At the ML-r²SCAN level, Zn₃Fe₆Si₂SnS₁₂ [I4̄2m, tetragonal] shows an effective hole mass of 6.8 m_0.

At the ML-r2SCAN+rVV10 level, Li₃NpPu₂Se₆ [C2/m, monoclinic] shows an effective hole mass of 1.74 m_0.

According to ML-r²SCAN, ScGd(PO₄)₂ [I4̄m2, tetragonal] has an effective hole mass of 3.01 m_0.

At the ML-r2SCAN+rVV10, without spin-orbit coupling, averaged at 300 K, over all directions level, AgZnAlSe₃ [Cm, monoclinic] shows a ⟨m_h*⟩ of 0.74 m_0.

At the ML-r²SCAN level, Cs₂SmReN₄ [Pmn2₁, orthorhombic] shows an effective hole mass of 3.01 m_0.

At the ML-r2SCAN+rVV10 level, AlTlInAuCl₁₂ [R3, rhombohedral] shows an effective hole mass of 6.9 m_0.

At the ML-r2SCAN+rVV10 level, KCa2PaS5 [Immm] shows an effective hole mass of 1.27 m_0.

At the ML-r2SCAN+rVV10 level, Sc₅C₂Cl₉ [I4cm, tetragonal] shows an effective hole mass of 10.9 m_0.

At the ML-r2SCAN+rVV10 level, LaNa₃Se₃ [R3̄, rhombohedral] shows an effective hole mass of 2.18 m_0.

At the ML-r²SCAN level, KCoAs₂O₇ [P1̄, triclinic] shows an effective hole mass of 9.3 m_0.

At the ML-r2SCAN+rVV10 level, C₁₁H₁₇NO₃S [P1̄, triclinic] shows an effective hole mass of 11.8 m_0.

At the ML-r2SCAN+U level, Sr₅Mn₈O₁₃ [R3̄, rhombohedral] shows an effective hole mass of 5.8 m_0.

According to ML-r2SCAN+U, HfCo3SbP2O12 [P-1] has an effective hole mass of 11.9 m_0.

According to ML-r2SCAN+rVV10, Ba₂BiInTe₅ [Cmc2₁, orthorhombic] has an effective hole mass of 0.67 m_0.

At the ML-r²SCAN level, Na₄MnAlZnFeF₁₄ [P1̄, triclinic] shows an effective hole mass of 15.3 m_0.

At the ML-HSE06 with spin-orbit coupling where it matters, averaged at 300 K, over all directions level, TlBaAsS₄ [P2₁/m, monoclinic] shows a ⟨m_h*⟩ (HSE06) of 1.01 m_0.

According to ML-r2SCAN+rVV10, ordered Ag₃Ta₀.₅Nb₀.₅Te₄ [P4̄m2, tetragonal] has an effective hole mass of 0.54 m_0.

At the ML-r2SCAN+U level, Gd3V2PO11 [R3m] shows an effective hole mass of 9.8 m_0.

At the ML-r2SCAN+U level, Na₂Co₂MnO₆ [C2/m, monoclinic] shows an effective hole mass of 4.9 m_0.

At the ML-r2SCAN+rVV10 level, P₆H₁₈MnN₄Se₃Sn [P1̄, triclinic] shows an effective hole mass of 6.2 m_0.

At the ML-r²SCAN level, BiIn₂O₃F₃ [P2/c, monoclinic] shows an effective hole mass of 1.98 m_0.

At the ML-r²SCAN level, ordered Na₀.₅Li₀.₅YF₄ [P31m, trigonal] shows an effective hole mass of 8.8 m_0.

According to ML-r²SCAN, AgCa₂GaO₄ [I4̄2m, tetragonal] has an effective hole mass of 3.5 m_0.

According to ML-r2SCAN+rVV10, SbNOF₆ [R3, rhombohedral] has an effective hole mass of 21.9 m_0.